* AlBa2S4 (space group P-1): ML-r2SCAN+rVV10 electron effective mass 0.98 m_e
* Rb3BTe3 (space group P21/c): ML-r2SCAN+rVV10 electron effective mass 2.32 m_e
* PaRb2I6 (space group P-3m1): ML-r2SCAN+rVV10 electron effective mass 13.0 m_e
* Zn2HgMgSe4 (space group I-42m): ML-r²SCAN electron effective mass 0.134 m_e
* CuZnV2O7 (space group C2): ML-r²SCAN electron effective mass 6.6 m_e
* PaCrSr2S6 (space group P2_1/c): ML-r2SCAN+rVV10 electron effective mass 6.5 m_e
* Li8Sb2Te (space group C2/c): ML-r²SCAN electron effective mass 0.43 m_e
* TlV3O12Se2 (space group P6_3): ML-r²SCAN electron effective mass 9.7 m_e
* AgNa2SbS4 (space group P1): ML-r2SCAN+rVV10 electron effective mass 0.64 m_e
* ZrLiF5 (space group Immm): ML-r²SCAN electron effective mass 3.1 m_e
* Hf2CaNa4BaTe8 (space group P2_1/m): ML-r²SCAN electron effective mass 0.63 m_e
* C12H32Au2Li8N2O6 (space group P-1): ML-r2SCAN+rVV10 electron effective mass 1.87 m_e
* MnLiNaCl4 (space group Imma): ML-r2SCAN+rVV10 electron effective mass 3.1 m_e
* Rb2NbOCl5 (space group I4mm): ML-r2SCAN+rVV10 electron effective mass 2.09 m_e
* Ca2Zn2SeSO2 (space group P2): ML-r²SCAN electron effective mass 0.30 m_e
* MgNa2SbH (space group P4/mmm): ML-r²SCAN electron effective mass 0.28 m_e